Properties predicted by machine learning for materials that may not exist (not calculations)

With ML-r2SCAN+rVV10, we obtain for BiLi5O13Sn10 [P4_122, no. 91] an average electron effective mass of 0.65 mₑ.
With ML-r2SCAN+rVV10, we obtain for BaBePdSe3 [I4mm] an average electron effective mass of 0.46 mₑ.
Calculations on Ag2NbO4Rb [P-1, no. 2] with ML-r2SCAN+rVV10 yield an average electron effective mass of 0.79 mₑ.
With ML-r²SCAN, we obtain for F6NiSi [R-3, no. 148] an average electron effective mass of 28 mₑ.
With ML-r2SCAN+U, we obtain for CoInO6Pr2 [P2_1/c, no. 14] an average electron effective mass of 2.18 mₑ.
With ML-r²SCAN, we obtain for AgSe8Y5 [Pmm2, no. 25] an average electron effective mass of 0.64 mₑ.
Calculations on Ag2Cl4LiNa [Pmn2_1, no. 31] with ML-r2SCAN+rVV10 yield an average electron effective mass of 0.42 mₑ.
With ML-r2SCAN+rVV10, we obtain for C6H2NF5 [Cc, no. 9] an average electron effective mass of 4.3 mₑ.